Machine-learning estimates, not calculations

monoclinic HfO₂ (P2₁/c), B–F complex (BHf–FO); surrogate HSE06 hybrid DFT (remark: shallow levels aren't counted); E_CBM - E(+1/0): 4.98 eV
SiC (P6₃mc), F–vacancy pair moving on the Si sublattice, 4H, singly negative; estimated HSE06 hybrid DFT; migration barrier: 6.3 eV
diamond cubic Si (Fd-3m), Cl on Si's site next to interstitial Na; ML-predicted HSE06 hybrid DFT; binding energy of the complex for Cl_{Si} (q = 0) + Naᵢ (q = +1) + 2 e⁻ → (Cl_{Si}-Naᵢ) (q = -1) (energy cost of separating the pair): 1.06 eV
monoclinic ZrO2 (P21/c), Ag on Zr's site next to N on O's site; estimated HSE06 hybrid DFT (remark: shallow levels aren't counted); E(0/-1) - E_VBM: 2.45 eV
Al₂O₃ (R3̄c), Sb interstitial migration, corundum, net charge 0; ML-estimated HSE06 hybrid DFT; migration barrier: 1.59 eV
h-BN (P63/mmc), I on N's site next to Si on B's site; ML-predicted HSE06 hybrid DFT (remark: shallow levels aren't counted); E(+1/-1) - E_VBM: 4.72 eV
2H-AlN, Mn–vacancy complex (MnAl–VAl); ML-HSE06 hybrid DFT; binding energy of the complex for Fermi level in the middle of the gap (energy cost of separating the pair): 0.23 eV
wurtzite GaN (P6₃mc), Te–Y complex (TeN–YGa); ML-predicted HSE06 hybrid DFT; binding energy of the complex for Te_{N} (q = +1) + Y_{Ga} (q = 0) → (Te_{N}-Y_{Ga}) (q = +1) (energy cost of separating the pair): -0.02 eV